# Properties predicted by machine learning for materials that may not exist

At the ML-r2SCAN with HSE06 band edges level, substitutional nickel on the tungsten site in WLa6O12 (space group #12) (in the growth environment that most promotes this defect) (remark: further charges may be stable) shows a charge-state +1 formation energy (E_F at the VB maximum) of 2.5 eV.
At the ML-r2SCAN+rVV10 with HSE06 band edges level, a cadmium-site vacancy in ordered CdTe0.25Se0.5S0.25 (space group #121) (in the growth environment that most promotes this defect) (remark: further charges may be stable) shows a charge-state +1 formation energy (E_F at the VB maximum) of 2.2 eV.